Estimated by a model fitted to DFT

When the As_Ge–O_Ge pair in diamond-cubic Ge in Fd-3m is calculated with estimated HSE (remark: shallow levels aren't counted), the E(+1/-1) - E_VBM is 0.49 eV.